# Values estimated by a neural network for possibly hypothetical materials

[ML-r2SCAN+rVV10] C₂H₃KN₈O₂ (#2): E_f = -0.19 eV per atom
[ML-r2SCAN+rVV10] Sn(100) on top of monoclinic tungsten trioxide-type WO₃(001) (remark: this method failed a lab check): work of separation W_sep = 0.57 J m-2
[ML-DFT (r2SCAN)] NaTl₅Br₆ (#12): effective mass of electrons = 0.40 m_e
[ML-r2SCAN+D3] amorphous germanium-silicon-sulfur (13 at.% Ge, 13 at.% Si and 74 at.% S) (remark: a learned potential made the glass): formation energy = -0.33 eV per atom
[ML-DFT (r2SCAN)] amorphous Zr-Al-Hf-O (cation ratio Zr:Al:Hf = 52:34:14) (remark: a learned potential made the glass): dielectric constant κ (static) = 18.3
[ML-r2SCAN+rVV10] amorphous Sr53Si36Y11 oxide (remark: a learned potential made the glass): E-modulus = 66 GPa
[ML-r2SCAN+rVV10] Cr(110) on top of X1 oxyorthosilicate-type La₂SiO₅(1̄01) (remark: this method failed a lab check): work of separation W_sep = 1.46 J m-2
[ML-hybrid DFT (HSE06)] BiRuSe (#14), O(Se) (remark: further charges may be stable): (+/0) level relative to the valence band maximum = 0.32 eV
[ML-DFT (r2SCAN)] Ta₃AlCr₂N₈ (#38): E_f = -1.09 eV per atom
[ML-DFT (r2SCAN)] ZrMn2Mo5Rh6 (C2): estimated energy band gap = 0.00 eV
[ML-hybrid DFT (HSE06)] CaCdW₂O₈ (#82): estimated energy band gap = 5.11 eV
[ML-r2SCAN+rVV10 with HSE06 band edges] Pb(001) on top of rock salt-type LiCl(110): n-SBH = 3.83 eV
[ML-DFT (r2SCAN)] Na₂Zn₂TeO₆ (#119) (remark: without LO-TO splitting): highest Γ-point phonon frequency = 690 cm-1
[ML-DFT (r2SCAN)] RbAlSi (P4/nmm): G = 14.0 GPa
[ML-r2SCAN with HSE06 band edges] Hf₂Cu on top of AlN(0001̄) (remark: this method failed a lab check): n-SBH = 1.15 eV
[ML-DFT (r2SCAN)] Li₂HfN₂ (#164): static k value = 33.0